# Neural-network predictions for possibly hypothetical materials

Within ML-HSE, Gd₃Ni₇AsNO₁₇ [No. 31] is found to have an electronic contribution to the dielectric constant of 4.93. LiIn₅Te₈ [No. 111] was studied in ML-r²SCAN, where its electronic contribution to the dielectric constant equals 8.2. GaAlTe₃ [No. 9] was studied in ML-r²SCAN and r²SCAN+rVV10, where its electronic contribution to the dielectric constant equals 8.6. Within ML-HSE, In₂AlNiO₆ [No. 148] is found to have an electronic contribution to the dielectric constant of 5.20. Tl₂Cr₂O₇ [No. 2] was studied in ML-HSE, where its electronic contribution to the dielectric constant equals 4.02. Within ML-r²SCAN, Rb2BeSnS4 [P-1] is found to have a r2SCAN electronic dielectric constant of 3.92. CaGe₂O₂N₂ [No. 161] was studied in ML-r²SCAN, where its electronic contribution to the dielectric constant equals 3.91. Within ML-r²SCAN, Ti7RuSi8O28 [P1] is found to have a r2SCAN electronic dielectric constant of 4.47. Within ML-r²SCAN, SrAl4S6F2 [P-1] is found to have an electronic contribution to the dielectric constant of 3.77. Within ML-HSE, W3MoS14 [P-43m] is found to have an electronic contribution to the dielectric constant of 5.95. Mn₂CrTe₃ [No. 72] was studied in ML-r²SCAN, where its electronic contribution to the dielectric constant equals 8.2. Within ML-HSE, CaS₂O₇ [No. 2] is found to have an electronic contribution to the dielectric constant of 2.10. Within ML-HSE, NaAcP₂S₆ [No. 2] is found to have an electronic contribution to the dielectric constant of 4.64. Within ML-r²SCAN, BaRuF₆ [No. 2] is found to have an electronic contribution to the dielectric constant of 2.90. Within ML-HSE, CrSe₂O₆ [No. 2] is found to have an electronic contribution to the dielectric constant of 3.66. Within ML-HSE, Pr₂CuO₄ [No. 139] is found to have an electronic contribution to the dielectric constant of 4.74.